Estimated by a model fitted to DFT

Q: What does surrogate r2SCAN+rVV10 give for hexagonal Nb$_3$S$_4$ (10-10) covered by cubic V$_3$Si (110)?
A: The work of separation is 3.3 J/m².

Q: What does surrogate r2SCAN+rVV10 give for cubic YRh$_2$ (100) covered by hexagonal Nb$_2$GaC (0001)?
A: The work of separation is 4.3 J/m².

Task: estimate the surrogate r2SCAN+rVV10 result for CuZn (110) on top of corundum-type In$_2$O$_3$ (01−12) (remark: this method failed a lab check: a work of adhesion's change between two substrates).
Answer: work of separation 1.6 J/m²

Q: What does surrogate r2SCAN+rVV10 give for cubic Cs$_2$GeF$_6$ (111) covered by SiC (111)B [F-43m]?
A: The work of separation is 0.8 J/m².

Task: estimate the surrogate r2SCAN+rVV10 result for cubic ZnGa$_2$O$_4$ (110) covered by rhombohedral TlBiTe$_2$ (01-12).
Answer: work of separation 0.8 J/m²

Task: estimate the surrogate r2SCAN+rVV10 result for tetragonal Pa (101) covered by hexagonal Zr$_5$Al$_3$C (10-11).
Answer: work of separation 3.5 J/m²

Q: What does surrogate r2SCAN+rVV10 give for rhombohedral LaCuO$_3$ (01-12) covered by orthorhombic CrB$_4$ (100)?
A: The work of separation is 5.3 J/m².

Task: estimate the surrogate r2SCAN+rVV10 result for tetragonal LuVO$_4$ (100) covered by monoclinic MoTe$_2$ (001) (remark: this method failed a lab check: work of separation).
Answer: work of separation 0.4 J/m²

Q: What does surrogate r2SCAN+rVV10 give for Fm-3m PbSe(100) on P4/nmm Bi2OS2(001)?
A: The work of separation is 0.4 J/m².

Task: estimate the surrogate r2SCAN+rVV10 result for cubic Co$_2$FeAl (110) covered by cubic ScAl$_3$ (100).
Answer: work of separation 3.6 J/m²

Q: What does surrogate r2SCAN+rVV10 give for tetragonal Sr$_4$As$_2$O (001) covered by cubic HfC (100) (remark: this method failed a lab check: work of separation)?
A: The work of separation is 0.7 J/m².

Q: What does surrogate r2SCAN+rVV10 give for orthorhombic TaB (111) covered by hexagonal MoP (10-10)?
A: The work of separation is 3.5 J/m².

Task: estimate the surrogate r2SCAN+rVV10 result for trigonal Sm$_2$O$_2$S (01-11) covered by cubic KMgF$_3$ (110).
Answer: work of separation 0.9 J/m²

Q: What does surrogate r2SCAN+rVV10 give for hexagonal YbSi$_2$ (11-20) covered by monoclinic Ni$_3$Sn$_4$ (20-1)?
A: The work of separation is 1.9 J/m².

Q: What does surrogate r2SCAN+rVV10 give for cubic Ta (110) covered by orthorhombic HfSi (110)?
A: The work of separation is 3.9 J/m².

Task: estimate the surrogate r2SCAN+rVV10 result for P42/nmc HfO2(001) on I4mm BaSrTi2O6(110) [perovskite (100)].
Answer: work of separation 1.6 J/m²

Task: estimate the surrogate r2SCAN+rVV10 result for Rh(001) on Ca-ended CaSnO3(010) (orthorhombic perovskite structure) (remark: this method failed a lab check: a work of adhesion's change between two substrates).
Answer: work of separation 1.4 J/m²

Task: estimate the surrogate r2SCAN+rVV10 result for Fm-3m Co2MnAl(100) on Fd-3m TiW(100) [bcc (100)].
Answer: work of separation 4.5 J/m²

Task: estimate the surrogate r2SCAN+rVV10 result for tetragonal Ga$_2$AsP (112) [zincblende (110)] covered by hexagonal Be (10-11) (remark: this method failed a lab check: work of separation).
Answer: work of separation 1.4 J/m²

Q: What does surrogate r2SCAN+rVV10 give for hexagonal MgB$_2$ (0001) covered by tetragonal YB$_4$ (110)?
A: The work of separation is 3.7 J/m².

Q: What does surrogate r2SCAN+rVV10 give for cubic LaNi$_2$ (111) covered by cubic VRh$_3$ (100)?
A: The work of separation is 3.3 J/m².

Task: estimate the surrogate r2SCAN+rVV10 result for cubic ScS (100) covered by cubic TiW (100) [bcc (100)].
Answer: work of separation 2 J/m²

Q: What does surrogate r2SCAN+rVV10 give for cubic Cu$_3$VS$_4$ (110) covered by cubic ZrW$_2$ (110) (remark: this method failed a lab check: work of separation)?
A: The work of separation is 3.4 J/m².

Task: estimate the surrogate r2SCAN+rVV10 result for cubic InTe (100) covered by rhombohedral Mo$_3$Te$_4$ (10-11).
Answer: work of separation 0.5 J/m²